Estimates, from a fitted model

Columns: ML-estimated energy of formation [eV/atom]; ML-estimated mean atomic volume [Å^3]; ML-estimated modulus of rigidity [GPa]; ML-estimated Young's modulus E [GPa]; ML-estimated Debye temperature θ_D [K]
EuCl | -2.15, 30.1, 15.9, 39.5, 184
As0.26Te0.74 | -0.01, 30.5, 15.0, 37.1, 165
Ce0.64Ho0.36 | -0.06, 33.3, 15.2, 38.1, 138
LiSi2 (Pbca) | -0.13, 16.91, 38.8, 93, 560
Y2TeO2 | -3.28, 19.02, 43.4, 108, 323
Sr3TiO5 | -3.30, 14.97, 53, 133, 416
SrCe0.99Y0.01O2.975 | -3.53, 15.72, 57, 146, 404
CaHf3HI13 | -1.08, 38.7, 7.4, 18.6, 111
Mg3BW3N7 | -0.95, 9.86, 147, 356, 566
Mg2MnGe | -0.26, 18.05, 43.3, 106, 388
GdCoSe3 | -1.17, 20.7, 34.5, 86, 241
Ti7CdN2O12 | -2.84, 11.11, 74, 205, 568
beryllium phosphide | -0.49, 12.79, 75, 178, 751
YbH3 | -0.51, 9.41, 34.9, 87, 347
SrRh5 | -0.08, 17.28, 74, 193, 333
rhodium(III) bromide | -0.59, 25.5, 13.4, 35.1, 164
SiHgCl6 | -1.15, 27.5, 5.8, 15.2, 140
cesium zirconate | -2.76, 21.9, 20.5, 54, 233
Mg4N | -0.33, 17.66, 32.9, 81, 483
Er0.95Yb0.05FeCd2.968 | -0.16, 20.5, 36.5, 97, 227
CaGd2Al2S7 | -1.96, 21.7, 30.5, 75, 315
Ca9Si0.45Ge2.55N2 | -0.80, 24.4, 34.3, 82, 377
Li2Rh | -0.17, 13.66, 26.7, 68, 337
Sr6GeO8 (No. 225) | -2.93, 16.28, 57, 145, 430
MnNi2O4 | -1.59, 9.85, 65, 170, 499
nickel monofluoride | -1.41, 10.88, 39.8, 103, 387
Eu2Pt (Pnma) | -0.81, 30.9, 17.2, 43.5, 151
Sc2CdTe4 | -1.14, 30.6, 17.5, 46.5, 182
YbHfF7 | -4.10, 14.87, 33.1, 84, 306
Ta0.08Nb0.92N | -1.17, 10.52, 174, 428, 474
Ca3TeO6 | -2.73, 12.93, 67, 169, 523
LuHI | -1.06, 22.0, 21.7, 54, 186